| Formula | Space group | System | Method | Result |
|---|---|---|---|---|
| Cu3Te8 | R-3 | - | ML-DFT-r2SCAN | plasma frequency 3.53 eV |
| YTi | P4/mmm | (2 0 1) surface plane | ML-DFT-r2SCAN | work function 3.17 eV |